Approximate values: calculated results with some random noise added.

Result for ErSb on InGaAs2(110) (remark: this method failed a lab check: a barrier's change between two contacts on one III–V crystal; this method failed a lab check: a barrier's change between two nitrides or other such compounds on Si or Ge; 4f levels left out), approximate r2SCAN with HSE06 band edges level, electron barrier: -0.3 eV.
Checked the approximate r2SCAN (VASP, unrelaxed, k points: 4) shift of the electron barrier for Al for Si in plane 3 (site 3, with 4 Si as neighbours) at a contact of amorphous Ni0.50Si0.50 on Si, sample 4 and got 0.19 eV.
At the approximate r2SCAN level, the transition level above valence band (+1/0) for La on Hf's site next to Mg on Hf's site in HfZrO4 (Pc, an ordered alloy) (remark: the host may rearrange around La_Hf–Mg_Hf(+1)) is 0.0 eV.
Property: hole barrier from the first layer into the second; system: Ga₀.₆₂₅In₀.₃₇₅P/AlP₀.₁₂₅As₀.₈₇₅ (substrate: GaAs(001)); approximate HSE06+SOC value: -0.1 eV.
Next is Mg in place of Ge or Si at the interface of Si0.5Ge0.5 on Ge(001) (1.55×10¹⁴ per cm²) (remark: the alloy is an ordered stand-in), where approximate r2SCAN puts the energy relative to the main interface site (in place of Ge, in the interior of Si0.5Ge0.5) at 0.5 eV.
Here the migration barrier (in all three dimensions) for He hopping between interstitial positions in elemental silver is given by approximate r2SCAN as 0.7 eV.
Evaluating the transition level above valence band (+1/0) for a Si-on-N antisite defect next to B at the Si position in β-silicon nitride (remark: B_Si–Si_N(0) can rearrange into a lower defect; B_Si–Si_N can rearrange into a lower defect) with approximate r2SCAN gives about 1.21 eV.
For the migration barrier (in all three dimensions) for As hopping between interstitial positions in gallium(III) phosphide (1+ charge state), the approximate HSE06 value is 0.48 eV.
The predicted work of separation for Pnma Ca3AsN(100) on F-43m AlAs(110), using approximate r2SCAN+rVV10, is 1.71 J/m².
The value we adopt for the approximate PBE0 transition level above valence band (+1/0) of a Zn-on-Ga antisite defect next to Sn at the In position in IGZO (#10, ordered mixed crystal) is 0.69 eV.
Next is Ta hopping between interstitial positions in wurtzite beryllia (5+ charge state) (remark: r2SCAN's barrier changed by +0.32 eV from the smaller supercell to the larger, so it may not be converged in the cell's size; In r2SCAN another form that isn't compact lies up to 0.2 eV below the one that the barrier counts from), where approximate r2SCAN puts the migration barrier (within the (0 0 1) plane) at about 2.15 eV.
The predicted segregation energy (from the interior of Ge) for aluminum substituted for germanium or silicon at the interface of Ge grown on Si(110) (1.59·10¹⁴ at./cm²), using approximate HSE06, is 0.1 eV.
Approximate HSE06 binding energy (positive if they attract) (between neutral defects) for Cl on O's site next to Hf on Ga's site in β-Ga2O3 (C2/m): about -0.6 eV.
The approximate PBE0 number for the transition level above valence band (-1/-2) of Ti at the Al position next to Be at the Al position in aluminum nitride is about 6.39 eV.
The table lists the approximate HSE06 energy relative to the main interface site (in place of Ga, in the first atomic layer of Al0.5Ga0.5As) for In in place of Al or Ga at the interface of Al0.5Ga0.5As on GaAs(001) (1.56×10¹⁴ per cm²) as about -0.02 eV.
For a vacancy of Al next to a vacancy of As in zinc-blende AlAs (F-43m), the metastable transition level below conduction band (-1/-2) expected from approximate HSE06 is 1.01 eV.
Note on Ge at the Y position next to F at the O position in cubic yttrium(III) oxide: transition level above valence band (0/-1) with approximate PBE0 is about 5.14 eV.
